Machine-learning estimates, not calculations

When NbRu(110) grown on MoSe2(0001) is calculated with ML-predicted r2SCAN+rVV10 (remark: this method failed a lab check: work of separation), the work of separation is 1.39 J/m².